These calculated values have been blurred a little, so none is exact.

In the case of nitrogen occupying Ge or Si lattice sites at the interface of germanium on (110)-oriented silicon (sheet concentration of 1.59×10¹⁴ atoms/cm²) (remark: another sort of site lies lower), the energy relative to the main interface site (in place of Ge, in the interior of Ge) from approximate r2SCAN is about 0.53 eV.
For an interfacial Ga_Ge or Ga_Si defect in the Si$_{0.5}$Ge$_{0.5}$/Si(110) heterostructure (sheet concentration of 1.19×10¹⁴ atoms/cm²) (remark: the alloy is an ordered stand-in), the energy relative to the main interface site (in place of Si, in the first atomic layer of Si) expected from approximate r2SCAN is about 0.15 eV.
According to approximate HSE06, the energy relative to the main interface site (in place of Al, in the interior of Al0.25Ga0.75N) for silicon sitting on aluminum or gallium sites where the Al$_{0.25}$Ga$_{0.75}$N layer meets the underlying GaN(0001) (sheet concentration of 2.85×10¹⁴ atoms/cm²) equals about 0.0 eV.
In the case of zinc occupying Ge or Si lattice sites at the interface of germanium on (001)-oriented silicon (sheet concentration of 1.69×10¹⁴ atoms/cm²), the energy relative to the main interface site (in place of Si, in the sixth atomic layer of Si) from approximate r2SCAN is 0.79 eV.
The approximate r2SCAN value of the energy relative to the main interface site (as an interstitial, in the interior of Si) for O_i at the Si$_{0.75}$Ge$_{0.25}$/Si(001) heterointerface (sheet concentration of 1.69×10¹⁴ atoms/cm²) (remark: the alloy is an ordered stand-in; a nearly equal site gives another shift) is 0.05 eV.
For the energy relative to the main interface site (in place of Si, in the sixth atomic layer of Si0.25Ge0.75) of Tl in place of Ge or Si at the interface of Ge on Si0.25Ge0.75(001) (1.59×10¹⁴ per cm²) (remark: the alloy is an ordered stand-in), approximate r2SCAN yields 0.08 eV.
For the energy relative to the main interface site (in place of Si, in the interior of Si) for the Si/Si$_{0.75}$Ge$_{0.25}$(001) heterostructure with Sn replacing an interfacial Ge or Si atom (sheet concentration of 1.66×10¹⁴ atoms/cm²) (remark: the alloy is an ordered stand-in), the approximate r2SCAN value is -0.06 eV.
Estimated energy relative to the main interface site (in place of Ga, in the second atomic layer of Al0.25Ga0.75As) for zinc sitting on aluminum or gallium sites where the Al$_{0.25}$Ga$_{0.75}$As layer meets the underlying GaAs(001) (sheet concentration of 1.56×10¹⁴ atoms/cm²) (approximate r2SCAN): 0.1 eV.
Method: approximate r2SCAN; property: energy relative to the main interface site (as an interstitial, in the interior of Al0.5Ga0.5As); structure: H as an interstitial at the interface of Al0.5Ga0.5As on GaAs(001) (1.56×10¹⁴ per cm²); value: about -0.03 eV.
With approximate r2SCAN, the energy relative to the main interface site (in place of As, in the interior of AlAs) for C_As at the AlAs/GaAs(001) interface (sheet concentration of 1.56×10¹⁴ atoms/cm²) is 0.14 eV.
When Sb_N at the AlN/GaN(0001) interface (sheet concentration of 2.85×10¹⁴ atoms/cm²) is treated with approximate r2SCAN, the energy relative to the main interface site (in place of N, in the sixth atomic layer of GaN) is 0.0 eV.
As for interstitial Cl at the Ge/Si(111) interface (sheet concentration of 1.95×10¹⁴ atoms/cm²) (remark: another sort of site lies lower), the energy relative to the main interface site (in place of Ge, in the interior of Ge) with approximate r2SCAN comes out at -0.30 eV.
For substitutional Si on the Al, Ga or In site at the In$_{0.5}$Al$_{0.5}$P/In$_{0.5}$Ga$_{0.5}$P(001) heterointerface (sheet concentration of 1.55×10¹⁴ atoms/cm²), the approximate r2SCAN energy relative to the main interface site (in place of In, in the interior of In0.5Ga0.5P) is 0.02 eV.
The energy relative to the main interface site (in place of As, in the first atomic layer of GaAs) obtained with approximate r2SCAN for N_As at the AlAs/GaAs(001) interface (sheet concentration of 1.56×10¹⁴ atoms/cm²) is 0.53 eV.
For the energy relative to the main interface site (in place of Ge, in the second atomic layer of Ge) of interstitial Cu at the Ge/Si(111) interface (sheet concentration of 1.95×10¹⁴ atoms/cm²) (remark: another sort of site lies lower), approximate r2SCAN yields about -0.5 eV.
